ML estimates (not first-principles results).

Ni5Ga3/InP(110) metal-semiconductor junction | ML-r2SCAN | interface energy E_int: 0.86 J/m^2
ZrPt3/H-terminated diamond(111) metal-semiconductor junction | ML-r2SCAN | interface energy E_int: 0.82 J/m^2